Approximate values from a learned model for known or invented materials

Task: estimate the ML-r²SCAN+rVV10 result for Si14Ni10P17 (I4/m).
Answer: bulk modulus (K) 126 GPa

Task: estimate the ML-r2SCAN result for Mg2RhZn (P4/mmm).
Answer: bulk modulus (K) 85 GPa

Q: What does ML-r2SCAN give for NbRhP4 (P2/m)?
A: The bulk modulus (K) is 168 GPa.

Q: What does ML-r2SCAN give for La2InNi4Sr3 (P-4m2)?
A: The bulk modulus (K) is 41 GPa.

Task: estimate the ML-r²SCAN+rVV10 result for C15H13Sb (Cc).
Answer: bulk modulus (K) 10 GPa

Q: What does ML-r²SCAN+rVV10 give for ScZn2Ge (F222)?
A: The bulk modulus (K) is 88 GPa.

Q: What does ML-r2SCAN give for PtIn3 (Pnma)?
A: The bulk modulus (K) is 85 GPa.

Task: estimate the ML-r2SCAN result for Sr6GaAl (I4/mmm).
Answer: bulk modulus (K) 18 GPa